Approximate values from a learned model (not first-principles results):

ML-RPBE run on SrGeV2O8 in C2/m, (20-1) surface finished: adsorption energy of O by RPBE = 3.5 eV
ML-r2SCAN run on Co3Sn7 in No. 229, (1 1 1) face finished: adsorption energy of CO by r2SCAN = -1.8 eV